Surrogate-model predictions

estimated r2SCAN+rVV10 predicts that Cu(001) on TiSi2(010) (C54 structure) (remark: this method has passed no lab check, and failed one on pairs that react) has a reversible work per unit area to separate the interface into two free surfaces of 3.31 J/m2.
estimated r2SCAN+rVV10 predicts that Pb(001) on top of HfO<sub>2</sub>(110) (polar orthorhombic hafnia structure) (remark: this method failed a lab check: a work of adhesion's change between two substrates) has a reversible work per unit area to separate the interface into two free surfaces of 0.68 J/m2.
estimated r2SCAN+rVV10 gives Immm Rb<sub>2</sub>PtS<sub>2</sub>(011)/I4/mmm La<sub>2</sub>O<sub>2</sub>Te(103) a work per unit area to separate the interface into two free surfaces of 0.42 J/m2.
estimated r2SCAN+rVV10 gives Cmcm YGe(010) on Pnnm Bi2O2S(110) (remark: this method failed a lab check: work of separation) a work per unit area to separate the interface into two free surfaces of 2.14 J/m2.